Properties predicted by machine learning for possibly hypothetical materials (not first-principles results).

With ML-DD-RSH-CAM, we obtain for Ge at the P position (GeP) in RhP$_2$ (#14) (remark: further charges may be stable) a transition level above valence band (0/-1) of 0.00 eV.
Calculations on Fe at the Hg position (FeHg) in Ag$_2$HgSiS$_4$ (#121) with ML-r2SCAN with HSE06 band edges (remark: further charges may be stable) yield a transition level above valence band (0/-1) of 1.83 eV.